Surrogate-model predictions for real and hypothetical materials:

With ML-DFT (r2SCAN), we obtain for a (011) slab of GaVO₄ (gallium orthovanadate) [Cmcm, orthorhombic] an isotropic part of the surface stress tensor (positive for tension) of 0.15 N/m. With ML-DFT (r2SCAN), we obtain for a (010) slab of Na₆SiS₅ [C2/m, monoclinic] an isotropic part of the surface stress tensor (positive for tension) of 0.12 N/m. Calculations on the (10-1) surface of Fe(SeO4)F [C2/c] with ML-r²SCAN+U yield an isotropic part of the surface stress tensor (positive for tension) of 0.53 N/m. With ML-r²SCAN+rVV10, we obtain for a (100) slab of Fe₂AlVO₆ [Pna2₁, orthorhombic] an isotropic part of the surface stress tensor (positive for tension) of 0.06 N/m. With ML-DFT (r2SCAN), we obtain for a (0001) slab of AgTi₃O₆ [P3̄1c, trigonal] an isotropic part of the surface stress tensor (positive for tension) of -0.43 N/m. With ML-r²SCAN+U, we obtain for a (010) slab of CoInF₅ [Immm, orthorhombic] an isotropic part of the surface stress tensor (positive for tension) of 0.92 N/m. Calculations on a (001) slab of Fe₂Ir₄InGa [P4/mmm, tetragonal] with ML-DFT (r2SCAN) yield an isotropic part of the surface stress tensor (positive for tension) of 2.51 N/m. Calculations on a (312̄) slab of Ag₄Se₃S₂ [C2/m, monoclinic] with ML-r²SCAN+rVV10 yield an isotropic part of the surface stress tensor (positive for tension) of 0.28 N/m. With ML-DFT (r2SCAN), we obtain for the (100) surface of Co5In6 [Immm] an isotropic part of the surface stress tensor (positive for tension) of 1.64 N/m. With ML-DFT (r2SCAN), we obtain for a (0001) slab of ScTbN₂ [P6₃/mmc, hexagonal] an isotropic part of the surface stress tensor (positive for tension) of 0.14 N/m. With ML-DFT (r2SCAN), we obtain for a (001) slab of Na₂RbFe(CN)₆ [P2₁/c, monoclinic] an isotropic part of the surface stress tensor (positive for tension) of -0.07 N/m. With ML-DFT (r2SCAN), we obtain for a (001) slab of LaSeF (lanthanum fluoroselenide) [P4/nmm, tetragonal] an isotropic part of the surface stress tensor (positive for tension) of 2.24 N/m. With ML-r²SCAN+rVV10, we obtain for the (101) surface of La2Sn [I4/mmm] an isotropic part of the surface stress tensor (positive for tension) of 0.92 N/m. Calculations on a (111) slab of VMnIrPt [Pmmm, orthorhombic] with ML-DFT (r2SCAN) yield an isotropic part of the surface stress tensor (positive for tension) of 1.70 N/m. Calculations on a (100) slab of Cu₂MgGeSe₂S₂ [C2, monoclinic] with ML-DFT (r2SCAN) yield an isotropic part of the surface stress tensor (positive for tension) of -0.06 N/m. With ML-DFT (r2SCAN), we obtain for a (100) slab of Mg(OH)F (magnesium hydroxide fluoride) [Pnma, orthorhombic] an isotropic part of the surface stress tensor (positive for tension) of 0.52 N/m. Calculations on a (101̄2) slab of MoCo₄Sr [P6/mmm, hexagonal] with ML-DFT (r2SCAN) yield an isotropic part of the surface stress tensor (positive for tension) of 0.98 N/m. With ML-DFT (r2SCAN), we obtain for a (103) slab of YOs₂Ge₂ [I4/mmm, tetragonal] an isotropic part of the surface stress tensor (positive for tension) of 1.00 N/m. With ML-DFT (r2SCAN), we obtain for a (112̄1) slab of CsZr₂As₃ [P3̄m1, trigonal] an isotropic part of the surface stress tensor (positive for tension) of 0.61 N/m. With ML-r²SCAN+rVV10, we obtain for a (101) slab of Rb₂BaU₂S₇ [I4/mmm, tetragonal] an isotropic part of the surface stress tensor (positive for tension) of 0.24 N/m. With ML-DFT (r2SCAN), we obtain for a (0001) slab of BaCaPd₂Ga₂ [P3̄m1, trigonal] an isotropic part of the surface stress tensor (positive for tension) of 0.38 N/m. With ML-DFT (r2SCAN), we obtain for a (131̄) slab of Y₂CoSi₂ [C2/m, monoclinic] an isotropic part of the surface stress tensor (positive for tension) of 1.31 N/m. With ML-DFT (r2SCAN), we obtain for a (011) slab of NiPt₂O₅ [P1̄, triclinic] an isotropic part of the surface stress tensor (positive for tension) of 0.88 N/m. Calculations on the (110) surface of Y2Si2O7 [C2/m] with ML-DFT (r2SCAN) yield an isotropic part of the surface stress tensor (positive for tension) of 1.89 N/m. Calculations on a (202̄1) slab of HfAl₄Pt₂F₆ [P6̄m2, hexagonal] with ML-DFT (r2SCAN) yield an isotropic part of the surface stress tensor (positive for tension) of 0.43 N/m. Calculations on a (101) slab of NiCuSb [P4/nmm, tetragonal] with ML-DFT (r2SCAN) yield an isotropic part of the surface stress tensor (positive for tension) of 0.76 N/m. Calculations on a (110) slab of Ca₆ZrO₈ [Fm3̄m, cubic] with ML-DFT (r2SCAN) yield an isotropic part of the surface stress tensor (positive for tension) of -0.26 N/m. Calculations on the (01-15) surface of Sr4CuF10 [R-3m] with ML-DFT (r2SCAN) yield an isotropic part of the surface stress tensor (positive for tension) of 1.11 N/m. With ML-DFT (r2SCAN), we obtain for the (010) surface of Na3Pt2O4 [Cmcm] an isotropic part of the surface stress tensor (positive for tension) of 0.28 N/m. With ML-r²SCAN+rVV10, we obtain for a (010) slab of Ba₂Cd₃Ge₅Sb₆As₄ [Cm, monoclinic] an isotropic part of the surface stress tensor (positive for tension) of 0.54 N/m. Calculations on a (001) slab of K₂AgTaS₄ [Fddd, orthorhombic] with ML-r²SCAN+rVV10 yield an isotropic part of the surface stress tensor (positive for tension) of 0.08 N/m. With ML-DFT (r2SCAN), we obtain for a (101̄1) slab of Ba₂Co₁₇ [R3̄m, rhombohedral] an isotropic part of the surface stress tensor (positive for tension) of 1.29 N/m.